Estimates, from a fitted model

# ML-estimated thermal conductivity λ [W/(m K)]; ML-estimated highest phonon frequency [wavenumbers]; ML-estimated atomic volume Ω [Å³ per atom]
Cu$_{3}$NbS$_{3.98}$Se$_{0.02}$, 3.94 430 20
NaLaSi$_{2}$O$_{6}$, 2.22 1100 13.2
ScI$_{3}$, 1.24 250 38
SrNiS$_{3}$SbF, 1.01 450 21
Sr9Li2CeSn3N4, 1.02 460 26
CdS3 (P-421m), 1.70 460 22
Nd$_{0.8}$Gd$_{0.2}$P, 2.77 280 25
CdAg$_{2}$SnS$_{4}$, 0.97 350 24
Tb3NbO7, 0.98 840 13.4
Gd$_{0.95}$Sm$_{0.05}$Cl$_{3}$, 1.28 260 24
KY(TeO4)2, 2.89 810 14.0
Cd$_{0.7}$Sr$_{0.3}$F$_{2}$, 1.90 370 14.3
Zn(BrO$_{3}$)$_{2}$, 1.67 880 14.8
Ag$_{0.16}$Te$_{0.84}$, 8.4 150 30
Sr$_{5}$W$_{2}$O$_{11}$, 1.81 840 14.3
NbCu$_{3}$Te$_{3.8}$Se$_{0.2}$, 2.73 270 26